1. Sc2NiIrAl4 in Amm2: ML-r²SCAN C44 51 GPa
2. orthorhombic La₂AuCuIn₄ in Amm2: ML-r²SCAN C44 32 GPa
3. In3TaO7 in Cmc21: ML-r²SCAN C44 58 GPa
4. tetragonal Y₃Mg₂In in P4/mmm: ML-r²SCAN C44 50 GPa
5. triclinic YPt₂V₂ in P1: ML-r²SCAN C44 58 GPa
6. Zr4AlRh in I422: ML-r²SCAN C44 40 GPa
7. ZrNbSi in Pnma: ML-r²SCAN C44 110 GPa
8. trigonal YCr(PO₄)₂ in P3̄m1: ML-r²SCAN+U C44 59 GPa
9. monoclinic N₅Pt₂O₁₂ in C2/m: ML-r²SCAN C44 12 GPa
10. hexagonal La₈CoIn₃ in P6₃mc: ML-r²SCAN C44 19 GPa
11. orthorhombic Y₂AlIn₄Rh in Cmcm: ML-r²SCAN C44 40 GPa
12. tetragonal ThZr₁₂Zn₁₅Ni₃ in I422: ML-r²SCAN C44 57 GPa
13. orthorhombic Sr₃Mg₃Zr₈ in Immm: ML-r²SCAN C44 25 GPa
14. monoclinic Mo₂Ta₄Al₃C₃ in C2/c: ML-r²SCAN C44 155 GPa
15. hexagonal Ho₂MgRh₄Ge₃ in P6̄m2: ML-r²SCAN C44 40 GPa
16. tetragonal In₂Co₂₀GeB₆As₃ in I4̄: ML-r²SCAN C44 78 GPa